Estimated by a model fitted to DFT

Task: estimate the ML-HSE06 result for a complex of Ag replacing a Si atom and a P_Si substitution in diamond cubic Si (space group Fd-3m).
Answer: binding energy associated with Ag_Si(-2) + P_Si(+1) → Ag_Si–P_Si(-1) 1.43 eV